ML-DFT-r2SCAN predicts that Ag4TiSc3 in P-3m1 has a highest plasma frequency of 3.35 eV.
ML-DFT-HSE06 gives an Al2Ca3Sb4(10-1) slab in C2/c (from the bulk band edges) an electron affinity of 3.01 eV.
ML-DFT-r2SCAN predicts that Mn4Nb3Zr in P-62c has a universal anisotropy index of 0.262.
ML-DFT-r2SCAN gives Co3Pd4B3 in P63mc an isochoric specific heat at 298 K of 0.340 J/(g K).
ML-r²SCAN+U gives Mo3O2F4 in Pm a distance to the next conduction band of its spin of 0.17 eV.
ML-DFT-r2SCAN gives Fr2SrMgTa8O23 in P1 an electron mass (along c) of 0.95 m_e.
ML-r²SCAN+U predicts that Os2Ni2GdLa3O12 in P21/c has a zero point energy of 57.3 meV/atom.
ML-r²SCAN+rVV10 with HSE06 band edges gives a film of Ga4GeO8(001) on Si(100) a conduction offset (film less substrate) of -0.10 eV.
ML-r²SCAN+rVV10 gives Sr2SeF2 in Fddd a mean sound speed of 2.61 km/s.
ML-r²SCAN+rVV10 predicts that Ca5Te4P6S16 in R3m (for T = 300 K) has a median speed (heat carriers) of 1.64 km/s.
ML-r²SCAN+rVV10 predicts that Zn2SnO4(100) [spinel (110)] with an InGaAs2(100) [zincblende (110)] overlayer has an interface dipole of -0.11 eV.
ML-DFT-r2SCAN predicts that LaCrO5Na in P21/c has a transverse sound speed of 2.40 km/s.
ML-r²SCAN+U gives CsFeCl2F in P4/mmm an electron density of states mass of 7.0 m_e.
ML-DFT-r2SCAN predicts that Ca8Zn7Si6Ge3 in P3m1 has an interband ε2 (1 eV) of 7.6.
ML-DFT-r2SCAN predicts that InNiN in F-43m has a mean interband ε2 from 800 to 2500 nm of 17.1.
ML-r²SCAN+rVV10 predicts that Cu2SbTaTe4 in I-4 has a vibrational free energy (50 K) of 20.8 meV/atom.